Estimates from a network trained on simulations (not simulated directly).

We ran ML-HSE06 on SnCl2F2 (I4132) and found that its predicted band gap E_g is 4.33 eV. We ran ML-PBEsol on TiNi4Al8 (I4/mmm) and found that its electron-phonon resistivity at 300 K is 18.4 micro-ohm cm. When a-Bi–As–S (60 at.% Bi, 28 at.% As and 12 at.% S) is calculated with ML-r²SCAN+rVV10 (remark: a learned potential made the glass), the ΔE_f is -0.02 eV atom⁻¹. We ran ML-r²SCAN on amorphous Al54As27Ti19 oxynitride with 16% N (remark: a learned potential made the glass) and found that its formation energy E_f is -2.51 eV atom⁻¹.